# Properties predicted by machine learning for real and hypothetical materials

triclinic S12H12F12 in P-1 by ML-r2SCAN+rVV10 => mean electron mass 1.13 electron masses
monoclinic Cs2TlPaS4 in P2/m by ML-r2SCAN => mean electron mass 6.0 electron masses
rhombohedral Ag4PbP10 in R3m by ML-r2SCAN => mean electron mass 0.262 electron masses
tetragonal SrMnF4 in I41/a by ML-r2SCAN+U => mean electron mass 0.57 electron masses
orthorhombic Na2(HPO3)F2 in Cmm2 by ML-r2SCAN+U => mean electron mass 0.56 electron masses
Na6Al4CdSiBi6As2 in Cmcm by ML-r2SCAN+rVV10 => mean electron mass 0.190 electron masses
Sr4NiGe3Te4O24 in Cm by ML-r2SCAN => mean electron mass 5.8 electron masses
monoclinic LiCuMgSnS4 in Pc by ML-r2SCAN => mean electron mass 0.33 electron masses